Approximate values from a learned model for materials that may not exist (not calculations):

Ti3Ru3AsP2 (space group Pnma), (230) surface; ML-r2SCAN+rVV10; surface formation energy 2.22 J/m²
Pt<sub>3</sub>Sn (111)/single-layer GaTe junction; ML-r2SCAN+rVV10; work of adhesion W<sub>adh</sub> for rigid separation 0.92 J/m²
interface of InGaAs (In fraction 0.1875) with InAlAs (In fraction 0.5) on InP(110); ML-HSE06+SOC (remark: this method failed a lab check); electron barrier from In<sub>0.1875</sub>Ga<sub>0.8125</sub>As into In<sub>0.5</sub>Al<sub>0.5</sub>As 0.54 eV
C<sub>16</sub>H<sub>10</sub>CoN<sub>12</sub> (space group C2/m); ML-r2SCAN and r2SCAN+rVV10; static dielectric constant κ 3.88